the trigonal GeO2(10-10)/rhombohedral LaAlO3(10-14) interface was studied in ML-r2SCAN+rVV10 with HSE06 band edges, where its valence-band offset (GeO2 minus LaAlO3) equals -1.4 eV.

A carbon dopant on a nitrogen site (C_N) in orthorhombic Sr7GeN6 (Pbcn, orthorhombic) was studied in ML-DFT-HSE06 (remark: further charges may be stable), where its acceptor ionization energy (0/-) equals 1.4 eV.

An aluminum dopant on a silicon site (Al_Si) in hexagonal WSiP3 (P6_3/mmc, hexagonal) was studied in ML-DD-RSH-CAM (remark: further charges may be stable), where its acceptor ionization energy (0/-) equals 0.1 eV.

orthorhombic Y6Ir5Zn (Immm, orthorhombic) was studied in ML-DFT-r2SCAN, where its intrinsic resistivity at 300 K equals 17 μΩ cm.

Within ML-r2SCAN+rVV10, amorphous Si94Al6 oxynitride with 25% N (remark: a learned potential made the glass) is found to have a formation energy per atom (E_form) of -2.4 eV per atom.

K2AgVTe4 (P4/nnc) was studied in ML-r2SCAN+rVV10, where its E_f equals -0.7 eV per atom.

Within an ML model of a learned potential, a-As41S59 is found to have a mass density (ρ) of 3.0 g/cm³.

Within ML-r2SCAN on a learned potential's paths, platinum vacancy migration in monoclinic SrPtAs2O5 (C2/c, monoclinic) (ion charge: 2, path: the easiest) is found to have a migration energy ΔEm of 1.6 eV.

Within ML-r2SCAN+rVV10, orthorhombic LaAsTe(100) on a trigonal La2O2S(0001) substrate (remark: this method failed a lab check) is found to have a work of separation per unit area of 0.7 J m⁻².

Within ML-DFT-r2SCAN, the (111) surface of LiMgPtAl (F-43m) is found to have an E_ads(H) from r2SCAN of -0.4 eV.

triclinic K4BaCl6 (P-1, triclinic) was studied in ML-r2SCAN+rVV10, where its E_f equals -2.4 eV per atom.

triclinic FeIn2Se3S (P1, triclinic) was studied in ML-DFT-r2SCAN, where its effective mass of electrons equals 1.4 m0.

AlAsS3 (Pnma) was studied in ML-r2SCAN+rVV10 (remark: without LO-TO splitting), where its highest phonon wavenumber at q = 0 (without LO–TO splitting) equals 444 cm-1.

the tetragonal HoPS4(110) surface (I4_1/amd, tetragonal) (from the bulk band edges) was studied in ML-DFT-r2SCAN (remark: 4f levels left out), where its ionization potential (IP) equals 6.8 eV.

Within ML-r2SCAN+rVV10 with HSE06 band edges, monolayer ZrS3 on Rh(111) (remark: this method failed a lab check) is found to have an electron Schottky barrier of 0.3 eV.

Within ML-DFT-r2SCAN, the cubic La2AgGa(110) surface (Fm-3m, cubic) is found to have an E_surf of 0.8 J m⁻².

Within ML-r2SCAN+rVV10 with HSE06 band edges, the zircon-type NbBO4(110)/monoclinic Cu2GeSe3(010) interface is found to have a valence-band offset (NbBO4 minus Cu2GeSe3) of -3.4 eV.

Within an ML model of the study of a defect (r2SCAN+rVV10, against HSE06's band edges), a terbium dopant on a zinc site (Tb_Zn) in trigonal Zn3Se2O (P3m1, trigonal) (remark: further charges may be stable) is found to have an E_form (mid-gap Fermi level, growth conditions favoring the defect) of 1.1 eV.

a Tl contact on BP(001) was studied in ML-DFT-r2SCAN, where its areal energy density of the interface equals 1.1 J m⁻².

Within ML-r2SCAN+rVV10 with HSE06 band edges, a cubic Nb3Sn(100) contact to tetragonal Ba2ZrO4(001) (remark: this method failed a lab check) is found to have an electron Schottky barrier of 0.5 eV.

orthorhombic Cs2WO4 (Pnma, orthorhombic) was studied in ML-DFT-r2SCAN, where its effective mass of electrons equals 0.6 m0.

tetragonal ThZnSbN (P4/nmm, tetragonal) (temperature: 300) was studied in ML-DFT-r2SCAN, where its average lattice thermal conductivity κL at 300 K without isotope scattering (Boltzmann transport equation, r2SCAN) equals 5 W/mK.

monoclinic La6Ru2Ca (C2/m, monoclinic) was studied in ML-DFT-r2SCAN, where its estimated band gap equals 0.0 eV.

monoclinic Y2OS2 (P2_1/c, monoclinic) was studied in ML-GW (G0W0 from r2SCAN), where its estimated band gap equals 4.2 eV.